None of the values below was calculated or measured; each is a machine-learned estimate of what the named method would yield. Some random noise has been added.

[ML-estimated HSE06] The binding energy of the complex (neutral defects, > 0 is attractive) for the gold–nitrogen complex (Au_i–N_P) in gallium(III) phosphide is about 0.7 eV.
Modelling the Li–vacancy complex (Li(Si)–V(N)) in β-Si3N4 with ML-estimated HSE06, one finds that the Eb for neutral pair from neutral constituents (positive means attraction) is 5.8 eV.
For Hf in an interstitial position next to a native O interstitial in rhombohedral perovskite lanthanum aluminate, the ML-estimated HSE06 pair binding energy for neutral defects (energy released on pairing) is about 5.5 eV.
As for the Hf$_\text{B}$–Br$_\text{N}$ complex in zinc-blende boron nitride, the binding energy (positive if they attract) (between neutral defects) with ML-estimated HSE06 comes out at 0.1 eV.
Density functional theory with ML-estimated HSE06 puts the pair binding energy for neutral pair from neutral constituents (positive if bound) for a vacancy of As next to Zn on Al's site in zinc-blende AlAs (F-43m) at 2.4 eV.
Result for a pair made of a Fe interstitial and a Pd interstitial (Fe<sub>i</sub>–Pd<sub>i</sub>) in bixbyite diindium trioxide, ML-estimated HSE06 level, association energy (positive means attraction) for neutral defects: about 1.17 eV.
Our ML-estimated HSE06 estimate of the binding energy Eb for neutral pair from neutral constituents (isolated defects minus complex) for a pair made of substitutional Bi on the O site and a Cr interstitial in monoclinic ZrO2 is 2.56 eV.
ML-estimated HSE06 predicts the binding energy (drop in energy from two distant neutral defects to one neutral pair) for the Zn adatom next to an added S atom on top of the layer in 1L MoS2 to be about 2.05 eV.
ML-estimated HSE06 puts the complex binding energy for neutral pair from neutral constituents (energy cost of separating the pair) for a Li–Nb defect pair (Li(i)–Nb(i)) in ZnGaInO4 (P2/m, ordered alloy phase) at 0.1 eV.
Within the ML-estimated HSE06 approximation, the complex binding energy (positive = bound) for neutral pair from neutral constituents for the tantalum-chlorine pair (Taᵢ–Cl_Sb) in zincblende gallium antimonide (F-43m, cubic) takes the value 1.3 eV.
The ML-estimated HSE06 result for the E_bind for neutral pair from neutral constituents (> 0 is attractive) of the Si–Cr complex (Si_C–Cr_C) in cubic diamond (C) is -0.7 eV.
The short answer is that the ML-estimated HSE06 binding energy (neutral defects, positive means attraction) for interstitial Cl next to interstitial Ti in tetragonal SrTiO3 (I4/mcm) is 3.5 eV.
Checked the ML-estimated HSE06 binding energy (positive if they attract) (between neutral defects) for F on Se's site next to interstitial Au in 2H-WSe2 (P63/mmc) and got about 1.06 eV.
For a system consisting of As on O's site next to W on Ga's site in β-Ga2O3 (C2/m), the ML-estimated HSE06 complex binding energy for neutral pair from neutral constituents (positive if bound) is about 0.26 eV.
